Estimated by a model fitted to DFT

At the surrogate r2SCAN+rVV10 level, Ir(111) on CaZrO3(001) (orthorhombic perovskite structure) (remark: this method failed a lab check: a work of adhesion's change between two substrates) shows an interfacial work of separation of 1.55 J/m^2.
At the surrogate r2SCAN+rVV10 level, Ni2In3(01-11) covered by NbTe4(100) shows an interfacial work of separation of 0.98 J/m^2.
At the surrogate r2SCAN+rVV10 level, Sn(101) covered by Ru2B3(10-12) shows an interfacial work of separation of 2.6 J/m^2.
According to surrogate r2SCAN+rVV10, TiSi2(010) [Fddd] covered by Th(111) has an interfacial work of separation of 2.7 J/m^2.
According to surrogate r2SCAN+rVV10, RbDyO2(0001) covered by SrBiO3(011) has an interfacial work of separation of 0.86 J/m^2.
According to surrogate r2SCAN+rVV10, TaB2(10-12) covered by Ni3P(100) has an interfacial work of separation of 4.25 J/m^2.
At the surrogate r2SCAN+rVV10 level, K3Bi(0001) covered by NbRh3(110) (remark: this method failed a lab check: work of separation) shows an interfacial work of separation of 1.61 J/m^2.
According to surrogate r2SCAN+rVV10, Ag2BaS2(0001) covered by Hf5Te4(110) (remark: this method failed a lab check: work of separation) has an interfacial work of separation of 0.76 J/m^2.
According to surrogate r2SCAN+rVV10, ZnSe(110) covered by NiMnSb(100) (remark: this method failed a lab check: work of separation) has an interfacial work of separation of 1.32 J/m^2.
At the surrogate r2SCAN+rVV10 level, InBO3(10-14) covered by CuTe(001) (remark: this method failed a lab check: work of separation) shows an interfacial work of separation of 0.38 J/m^2.
According to surrogate r2SCAN+rVV10, Co2FeAl(111) covered by NbAs(101) has an interfacial work of separation of 3.63 J/m^2.
At the surrogate r2SCAN+rVV10 level, RuSb2(010) covered by ErMg(110) (remark: this method failed a lab check: work of separation) shows an interfacial work of separation of 2.41 J/m^2.
At the surrogate r2SCAN+rVV10 level, P63/mmc Ru(10-11) on P6/mmm HfB2(0001) shows an interfacial work of separation of 5.98 J/m^2.
At the surrogate r2SCAN+rVV10 level, Fm-3m BaF2(110) on R-3m SrCeN2(10-14) shows an interfacial work of separation of 0.71 J/m^2.
At the surrogate r2SCAN+rVV10 level, PdSb2(100) covered by ThTe(110) shows an interfacial work of separation of 1.67 J/m^2.
At the surrogate r2SCAN+rVV10 level, Ti2GaN(10-10) covered by TiAl(001) shows an interfacial work of separation of 2.73 J/m^2.
At the surrogate r2SCAN+rVV10 level, a Ca(001)/MgWO4(010) stack (remark: this method failed a lab check: a work of adhesion's change between two substrates) shows an interfacial work of separation of 1.41 J/m^2.
At the surrogate r2SCAN+rVV10 level, P63mc InN(10-10) on Fm-3m MgO(100) shows an interfacial work of separation of 1.16 J/m^2.
At the surrogate r2SCAN+rVV10 level, I4/mmm NbPd3(112) on Pmmn RuB2(110) shows an interfacial work of separation of 4.07 J/m^2.
At the surrogate r2SCAN+rVV10 level, Sr3P4(010) covered by LaS(100) (remark: this method failed a lab check: work of separation) shows an interfacial work of separation of 0.73 J/m^2.
According to surrogate r2SCAN+rVV10, RbTbSe2(10-14) covered by MgB2(10-11) (remark: this method failed a lab check: work of separation) has an interfacial work of separation of 0.76 J/m^2.
According to surrogate r2SCAN+rVV10, ThN(100) covered by HfSi(110) has an interfacial work of separation of 1.84 J/m^2.
At the surrogate r2SCAN+rVV10 level, cubic ZrO2(110) covered by Ni3Ge(100) (remark: this method failed a lab check: work of separation) shows an interfacial work of separation of 1.94 J/m^2.
According to surrogate r2SCAN+rVV10, LaSe(100) covered by TaB(010) has an interfacial work of separation of 2.12 J/m^2.
At the surrogate r2SCAN+rVV10 level, NaCl(100) covered by InNbO4(010) shows an interfacial work of separation of 0.4 J/m^2.
According to surrogate r2SCAN+rVV10, F-43m AgI(110) on F-43m ScNiBi(100) has an interfacial work of separation of 1.05 J/m^2.
At the surrogate r2SCAN+rVV10 level, ThSe2(101) covered by BaSb2O6(11-20) shows an interfacial work of separation of 1.12 J/m^2.
According to surrogate r2SCAN+rVV10, BaZnO2(01-12) covered by TiAlN2(001) [rock salt (100)] (remark: this method failed a lab check: work of separation) has an interfacial work of separation of 2.01 J/m^2.
According to surrogate r2SCAN+rVV10, Al(111) on TaN-ended TaN(10−11) (tungsten carbide structure) (remark: this method has passed no lab check, and failed one on pairs that react) has an interfacial work of separation of 2.92 J/m^2.
According to surrogate r2SCAN+rVV10, ScGe2(010) covered by HfTe5(010) has an interfacial work of separation of 1.14 J/m^2.
At the surrogate r2SCAN+rVV10 level, WP2(010) covered by Ni3C(01-12) shows an interfacial work of separation of 3.28 J/m^2.
At the surrogate r2SCAN+rVV10 level, BPO4(100) covered by Au(111) (remark: this method failed a lab check: work of separation) shows an interfacial work of separation of 0.31 J/m^2.